Within ML-r2SCAN+rVV10, NbB(111) covered by MgPd(110), coincidence cell 3 is found to have a contact potential of -0.04 eV. Within ML-r2SCAN+rVV10, LiPd(10-10) covered by Mo(110) is found to have a contact potential of 0.11 eV. Within ML-r2SCAN+rVV10, V3S(110) covered by TiSe2(0001) is found to have a contact potential of 1.85 eV. NbAs2(001) covered by Ba3SnO(110) was studied in ML-r2SCAN+rVV10, where its contact potential equals -2.92 eV. Nb2AlC(0001) covered by Ti3AlC2(0001) was studied in ML-r2SCAN+rVV10, where its contact potential equals -0.05 eV. Within ML-r2SCAN+rVV10, NiSi2(110) covered by TaB(010) is found to have a contact potential of -0.29 eV. MgAu(110) covered by MnPt(110) was studied in ML-r2SCAN+rVV10, where its contact potential equals 0.39 eV. BaAg5(0001) covered by Nb3Al2C(100) was studied in ML-r2SCAN+rVV10, where its contact potential equals -0.01 eV. LaMg3(111) covered by Al(100) was studied in ML-r2SCAN+rVV10, where its contact potential equals 1.28 eV. Within ML-r2SCAN+rVV10, Ba2Nb5O9(001) covered by BaMoO3(100) is found to have a contact potential of 0.23 eV. Within ML-r2SCAN+rVV10, Cu15Si4(100) covered by CuAl2(110) is found to have a contact potential of -0.22 eV. Within ML-r2SCAN+rVV10, Ti2GaC(0001) covered by TiN(100) is found to have a contact potential of -1.95 eV. Ti4O5(001) covered by Ti2O3(01-12) was studied in ML-r2SCAN+rVV10, where its contact potential equals 0.99 eV. TiC(100) covered by PtCoO2(0001) was studied in ML-r2SCAN+rVV10, where its contact potential equals 0.53 eV. Within ML-r2SCAN+rVV10, TiN(100) covered by MnPt(110) is found to have a contact potential of 1.81 eV. Within ML-r2SCAN+rVV10, Pd3Sn(111) covered by Cu(111) is found to have a contact potential of 0.18 eV.